Properties predicted by machine learning for real and hypothetical materials

When AlNb(PO4)2(SO4) (Cc) is calculated with ML-DFT-r2SCAN, the hole eff. mass is 4.4 mₑ.